According to ML-r2SCAN, of the electrons alone, at long wavelengths, Zr15VO32 (P1) has a refractive index of 2.22.
According to ML-HSE06, of the electrons alone, at long wavelengths, PrAlO3 (praseodymium aluminate) (Pnma) has a refractive index of 2.01.
At the ML-r2SCAN, of the electrons alone, at long wavelengths level, Bi2Sn2O7 (bismuth stannate) (Fd-3m) shows a refractive index of 2.32.
According to ML-r2SCAN, of the electrons alone, at long wavelengths, Al3 Ge1 N5 Zn1 (P2221) has a refractive index of 2.16.